Surrogate-model predictions

With estimated DFT-HSE06, we obtain for N on O's site next to a vacancy of Hf in monoclinic HfO2 in P21/c (remark: shallow levels aren't counted) a (-3/-2) level relative to the valence band maximum of 3.12 eV.

With ML-estimated DFT-HSE06, we obtain for a vanadium-on-Si substitution neighboring an interstitial vanadium atom in 4H-silicon carbide a pair binding energy (isolated defects minus complex) for neutral defects of 2.12 eV.